Q: What does ML-r2SCAN give for LaAg8Zn4 (I4/mmm)?
A: The rms Fermi velocity ⟨v_F²⟩^(1/2) is 6.91 ×10⁵ m/s.

Q: What does ML-r2SCAN give for Ca3Ni4PdRh9 (Fmmm)?
A: The rms Fermi velocity ⟨v_F²⟩^(1/2) is 2.91 ×10⁵ m/s.